Machine-learning estimates, not calculations

monoclinic HfO2 (P21/c), P on O's site next to Sc on Hf's site by ML-predicted HSE (remark: shallow levels aren't counted) -> trap level Et − Ev (+4/+2) 2.18 eV